These calculated values have been blurred a little, so none is exact

1. bixbyite Y2O3, Ga_Y-V_Y pair [-3]: approximate r2SCAN hopping barrier for long-range diffusion (in all three dimensions) 2.68 eV
2. zinc-blende GaAs, -2 state of the Sn_Ga–V_Ga complex: approximate HSE06 migration barrier (in all three dimensions) 2.37 eV
3. Ir, Ir-site Al with an adjacent Ir vacancy, fcc: approximate r2SCAN migration barrier (in all three dimensions) 2.31 eV
4. TiO2 [I41/amd], K on interstitial sites in the +1 charge state, anatase: approximate HSE06 migration enthalpy (in all three dimensions) 0.94 eV
5. SiC, interstitially diffusing Ge in the +4 charge state, 3C: approximate HSE06 long-range migration barrier (in all three dimensions) 4.36 eV
6. Si3N4, interstitially diffusing Li in the +1 charge state, β-phase: approximate r2SCAN activation energy for migration (along [0 0 1]) 0.55 eV
7. rock-salt MgO, interstitially diffusing Ge in charge state 0: approximate HSE06 activation energy for migration (within the (1 1 1) plane) 0.17 eV
8. HfZrO4, Zn_int, q = +2, ordered ferroelectric: approximate r2SCAN diffusion barrier (along [1 0 0]) 2.04 eV
9. Ga2O3, C(i) in the +4 charge state, β-phase: approximate HSE06 migration energy (along [0 1 0]) 1.96 eV
10. C, interstitial Sn [+2], diamond-cubic: approximate r2SCAN (remark: r2SCAN's barrier changed by -0.55 eV from the smaller supercell to the larger, so it may not be converged in the cell's size; In r2SCAN a form with the displaced host atom further from the guest, or the host further rearranged, lies up to 0.5 eV below the lowest compact form) migration barrier (in all three dimensions) 4.59 eV
11. BN [F-43m], diffusing Ta interstitials [+2], zinc-blende, unpaired electrons: 1: approximate HSE06 hopping barrier for long-range diffusion (in all three dimensions) 2.02 eV
12. C54 TiSi2, Cr(Ti) diffusing via V(Ti): approximate r2SCAN migration energy (along [0 1 1]) 4.03 eV
13. BAs, Zr on the B site paired with a B vacancy carrying total charge -2, zinc-blende: approximate HSE06 migration energy (in all three dimensions) 3.53 eV
14. Cu2O [Pn-3m], interstitial carbon diffusion, cuprite, charge 0: approximate HSE06 (remark: In r2SCAN the search met a form with two or more host atoms on other elements' sites, 1.3 eV under the path's top) activation energy for migration (in all three dimensions) 2.26 eV
15. Mo, F interstitial, bcc: approximate r2SCAN energy barrier for diffusion (excluding formation) (in all three dimensions) 0.59 eV
16. wurtzite AlN, interstitial Br atoms, q = +1: approximate r2SCAN (remark: In r2SCAN another form that isn't compact lies up to 0.2 eV below the one that the barrier counts from) diffusion barrier (in all three dimensions) 1.19 eV
17. θ-Al2O3, C on O moving with a neighbouring V_O in the -2 charge state: approximate r2SCAN (remark: At the highest saddle the closed shell isn't the lowest electronic state) migration energy (along [0 1 0]) 3.52 eV
18. GaSb [F-43m], Zr_int^+1, zinc-blende, unpaired electrons: 3: approximate r2SCAN (remark: If the spin changes on the way, to 1 unpaired electrons, the barrier in r2SCAN could be as low as 1.47 eV) rate-limiting migration barrier (in all three dimensions) 1.46 eV
19. silicon, interstitial Na atom in charge state +1: approximate r2SCAN kinetic barrier to long-range diffusion (in all three dimensions) 1 eV
20. WC-type TaN, Ga_Ta-V_Ta pair: approximate r2SCAN migration energy (within the (0 0 1) plane) 2.87 eV